Estimates, from a fitted model

# ML-estimated band gap [eV]; ML-estimated volume per atom [Å³]; ML-estimated volume modulus [GPa]; ML-estimated fusion temperature [K]; ML-estimated enthalpy of formation from the elements [eV/atom]
As2Cu | 0.99, 18.4, 83, 860, -0.07
CdAg2GeSe0.3O3.7 | 1.94, 15.2, 81, 1200, -1.09
Fe1.8Cu0.2O3 | 2.05, 10.1, 200, 1600, -1.64
K0.7Rb0.3EuSiS4 | 1.74, 25, 29.9, 1200, -1.55
TiSiIr0.01Ru1.99 | 0.22, 13.2, 257, 2400, -0.89
CsPb2Cl2.86Br2.14 | 4.09, 32, 15.7, 740, -1.41
MnCa2Ge2Te6O | 1.04, 29, 31.5, 1000, -0.96
Gd2Ba2Te5 | 1.46, 37, 35.4, 1700, -1.78